Estimates, from a fitted model

# ML-estimated elastic constant C11 [GPa]; ML-estimated thermal conductivity [W/m·K]; ML-estimated volume modulus [GPa]; ML-estimated melting point T_m [K]
Sc2Sn: 136, 4.9, 73, 2118
Ge0.79Ni0.21: 169, 30, 105, 784
B3.422N0.8Si: 465, 46, 191, 1935
S0.2Mo0.8: 316, 10, 227, 1863
NbScV: 140, 16, 104, 1655
Ti0.99Hf0.01: 165, 21, 105, 1875
KHf2Cl9: 29.8, 1.0, 13.0, 776
Co0.9Ni0.1: 279, 90, 182, 1664
KCaF3 (Pm-3m): 113, 4.4, 50, 1412
CuCl3: 24.2, 1.7, 12.7, 386
Al1.96Ga0.04O3: 478, 17, 245, 2131
TaVW: 338, 45, 243, 2648
SnAg: 89, 55, 62, 625
MgP2: 76, 7.2, 51, 1277
Ca8H6Se4S7: 57, 1.8, 34.7, 1044
Mg0.99Mn0.01H2O2: 159, 16, 40.8, 1013